Calculated results with some random noise added

approximate HSE run on monoclinic HfO2, vacancy-N pair (V_O–N_O) (remark: the host may rearrange around N_O–v_O(+7); N_O–v_O(+7) may not be converged; N_O–v_O(+6) may not be converged) finished: transition level ε(7+/6+) measured down from the CBM = 5.59 eV